Estimates, from a fitted model

Table. ML-estimated IP [electron-volts].
CsK2P (cesium potassium phosphide): 1.74
YbTm3O6: 5.57
Y2Se3 (yttrium selenide): 5.80
Ca12Al4Zn3Sb3N11: 3.12
SrCd3I6Cl2: 7.21
Cs2Se (cesium selenide): 3.41
CdH12C2Br4N6: 7.04
CoAsS3: 6.06
PSe0.7S0.3: 6.14
Rb3GeSb2F11: 7.47
ZrTe1.16S0.84: 5.67
C4.9F0.1Cl4: 6.28
SnH20Se2Br4C8: 6.13
Cs2ZrSiO5: 4.82